Learned estimates of DFT results for possibly hypothetical materials (not first-principles results).

Crystal  Symmetry  Case  Theory  Remark  Result
cubic PbTiO3(110) with a SnO2(110) overlayer, lattice match 2  -  -  ML-r2SCAN+rVV10 with HSE06 band edges  -  conduction offset (film less substrate) -1.22 eV
I2MgO6  P21, No. 4  -  ML-r²SCAN  -  vibrational free energy (50 K) 66.4 meV/atom
Sr3GeO(100) with an AlP(110) overlayer  -  -  ML-r2SCAN+rVV10 with HSE06 band edges  -  conduction offset (film less substrate) -0.24 eV
gruzdevite (Cu6Hg3S12Sb4)  -  vacancy on the mercury sublattice (V(Hg))  ML-HSE06  further charges may be stable  transition level below conduction band (0/-1) 1.11 eV
Mg3Sn3PbF14  P1  -  ML-r2SCAN+D4  -  volume 14.4 Å³ per atom
FeIrMo2Pt4Rh2  P4mm, No. 99  -  ML-PBEsol  -  magnetic moment 0.001 μB per atom
LaBaRh6B4  Pmmm  -  ML-r²SCAN  -  volume 14.0 Å³ per atom
Sb2Se4Sr3Te2  P-1, No. 2  -  ML-r2SCAN+rVV10 shifted to the HSE06 gap  -  onset of direct absorption at 1 per μm 1.51 eV